Every entry in this file is a machine-learned estimate of what the listed functional would return, not a calculated or measured result. Some random noise has been added.

The ML-HSE06 result for the trapping energy (energy released when the neutral cluster binds one more neutral interstitial) of the Hf_i defect bound to a vacancy with three B on neighbouring lattice sites in silicon is 5.1 eV.
The short answer is that the ML-HSE06 total binding energy (neutral cluster relative to all its separate neutral parts, positive if bound) for the vacancy-dopant cluster SiBeV in Ge (Fd-3m) is 0.7 eV.
At the ML-HSE06 level, the pair binding energy (neutral charge states, negative if unbound) for a pair of adjacent defects in rhombohedral LaAlO3 comprising As on the Al sublattice and a single H atom replacing O is about 3.7 eV.
Next is a pair of adjacent defects in SiGe, ordered as zinc blende (the real alloy is random) comprising In at a site normally held by Ge and the Hf_i defect, where ML-HSE06 puts the pair binding strength (energy by which the neutral pair lies below its separate neutral constituents) at about 1.5 eV.
In the case of a pair of adjacent defects in GaP (F-43m) comprising the Sb-on-Ga substitution and the H interstitial, the binding energy (neutral pair relative to its separate neutral parts, positive if bound) from ML-HSE06 is about 0.98 eV.
Our ML-r2SCAN estimate of the relaxed separation energy per unit area for the Au(111)/AlF3(11-20) (rhombohedral trifluoride structure) interface after the addition of 3.6 atoms/nm² of O (remark: not checked against measurements) is 0.0 J/m².
For a system consisting of Nb at an interstitial site in the first coordination shell of W at an interstitial site in Ge (remark: all defects neutral), the ML-HSE06 binding energy is about 2.0 eV.
Going by ML-HSE06, the binding energy (cost of moving the two defects far apart, all species neutral) for one Ag atom in an interstitial position immediately neighbouring Cu occupying one Ge site in GeO2 (P42/mnm) should be 3.84 eV.
Our ML-r2SCAN+rVV10 estimate of the relaxed separation work for Au(111) on TaSi2(10-11) (C40 structure) with 9.0 atoms of Mn per square nanometre between them (remark: this method has passed no lab check, and failed one on pairs that react) is 2.72 J/m².
Question: For C40-type TaSi2(10-11) coated with Ce(001), with C at 1.30 monolayer coverage at the boundary (remark: not checked against measurements), what is the relaxed film-substrate work of separation in ML-r2SCAN? Answer: about 1.85 J/m².
For Ta(110) on B-type pentoxide-type Nb2O5(111) with O at 1/4 monolayer coverage where the two meet (remark: this method failed a lab check: a work of adhesion's change between two substrates), the work of separation at the ML-r2SCAN+rVV10 level of theory is about 1.9 J/m2.
The table lists the ML-HSE06 complex binding energy (sum of the two neutral formation energies minus that of the neutral pair) for Au on the Si sublattice with Hf substituting for Ge as its nearest neighbour in SiGe (F-43m) as 1.0 eV.
If ML-HSE06 is used for Pt on the Zr sublattice paired with Ru at a site normally held by Zr at nearest-neighbour distance in ZrO2 (P21/c), the resulting binding energy (neutral pair relative to its separate neutral parts, positive if bound) is 0.6 eV.
For NaCl(001) (rock salt structure) covered first with Al at a dose of 9.0e14 cm^-2 and then with Ta(110) (remark: not checked against measurements), the interfacial work of separation at the ML-r2SCAN level of theory is about 0.2 J/m2.
Using ML-HSE06, we find that the binding energy (cost of moving the two defects far apart, all species neutral) for one O atom in place of a host Sb atom in the first coordination shell of the Ti interstitial in zinc-blende GaSb is 2.22 eV.
We consider LaAlO3 containing the B_i defect and a single Bi atom replacing Al as nearest neighbours, for which the ML-HSE06 defect binding energy (pair and separate parts all uncharged, positive means bound) is about 1.7 eV.
